Machine-learning estimates, not calculations

With estimated r2SCAN+rVV10, we obtain for orthorhombic SrNbO3 (101) deposited on orthorhombic Cr3C (011) a work of separation of 3.47 J/m2.

With estimated r2SCAN+rVV10, we obtain for a Bi (0001)/Ta2O5 (111) (B-type pentoxide structure) stack (remark: this method failed a lab check: a work of adhesion's change between two substrates) a work of separation of 0.32 J/m2.

With estimated r2SCAN+rVV10, we obtain for a Cu3Au (111)/RhSi (110) (FeSi structure) stack (remark: this method has passed no lab check, and failed one on pairs that react) a work of separation of 2.79 J/m2.

Calculations on hexagonal Pt2B (0001) deposited on hexagonal ZnO (11-20) with estimated r2SCAN+rVV10 (remark: this method failed a lab check: work of separation) yield a work of separation of 1.76 J/m2.

Calculations on cubic MgPd (110) deposited on tetragonal Zr2Ni (211) with estimated r2SCAN+rVV10 yield a work of separation of 2.95 J/m2.

With estimated r2SCAN+rVV10, we obtain for Pbam Ti9Se2(100) on Im-3m Cr(110) a work of separation of 3.42 J/m2.

With estimated r2SCAN+rVV10, we obtain for rhombohedral Cr2O3 (01-12) deposited on orthorhombic AlGaN2 (100) [wurtzite (11-20)] a work of separation of 3.7 J/m2.

With estimated r2SCAN+rVV10, we obtain for P4/mmm Ba2Nb5O9(001) on Pm-3m CsCl(110) (remark: this method failed a lab check: work of separation) a work of separation of 0.53 J/m2.

Calculations on tetragonal TaRu (101) deposited on tetragonal Nb3B2 (100) with estimated r2SCAN+rVV10 yield a work of separation of 4.62 J/m2.

Calculations on Fm-3m Ca(110) on Fm-3m Pt(111) with estimated r2SCAN+rVV10 yield a work of separation of 3.61 J/m2.

Calculations on a Ca (111)/LiYF4 (112) (scheelite structure) stack with estimated r2SCAN+rVV10 (remark: this method failed a lab check: a work of adhesion's change between two substrates) yield a work of separation of 0.6 J/m2.

Calculations on I4/mcm Co2B(110) on P6/mmm TaB2(0001) with estimated r2SCAN+rVV10 yield a work of separation of 5.38 J/m2.

Calculations on cubic YbHg (111) deposited on tetragonal Y2BiO2 (103) with estimated r2SCAN+rVV10 yield a work of separation of 1.36 J/m2.

Calculations on tetragonal RuO2 (100) deposited on triclinic CaGe2O5 (010) with estimated r2SCAN+rVV10 (remark: this method failed a lab check: work of separation) yield a work of separation of 1.25 J/m2.

With estimated r2SCAN+rVV10, we obtain for rhombohedral YOF (0001) deposited on cubic Si (100) a work of separation of 0.68 J/m2.

With estimated r2SCAN+rVV10, we obtain for orthorhombic BaSiO3 (001) deposited on trigonal MgO2H2 (0001) a work of separation of 0.7 J/m2.

With estimated r2SCAN+rVV10, we obtain for hexagonal TiB2 (10-11) deposited on tetragonal Zr3Te (101) a work of separation of 2.89 J/m2.

With estimated r2SCAN+rVV10, we obtain for hexagonal TaSi2 (0001) deposited on cubic CaS (100) (remark: this method failed a lab check: work of separation) a work of separation of 1.24 J/m2.

With estimated r2SCAN+rVV10, we obtain for C2/c CaAl4O7(110) on Pna21 BeSiN2(100) a work of separation of 2.17 J/m2.

Calculations on cubic PrPt2 (111) deposited on cubic LaRh2 (111) with estimated r2SCAN+rVV10 yield a work of separation of 3.73 J/m2.

With estimated r2SCAN+rVV10, we obtain for cubic PdCu3 (100) deposited on cubic ScNiSb (100) (remark: this method failed a lab check: work of separation) a work of separation of 2.79 J/m2.

With estimated r2SCAN+rVV10, we obtain for a NiAl (110)/KCl (110) (rock salt structure) stack (remark: this method failed a lab check: a work of adhesion's change between two substrates) a work of separation of 0.39 J/m2.

Calculations on cubic LaH2 (111) deposited on orthorhombic YCuS2 (001) with estimated r2SCAN+rVV10 (remark: this method failed a lab check: work of separation) yield a work of separation of 0.93 J/m2.

Calculations on hexagonal CoSn (10-10) deposited on orthorhombic SrSn (111) with estimated r2SCAN+rVV10 yield a work of separation of 1.64 J/m2.